Estimated by a model fitted to DFT

rhombohedral TlSbTe2(10-14) covered by cubic C(100) | ML-r²SCAN+rVV10 | work of separation: 1.9 J/m²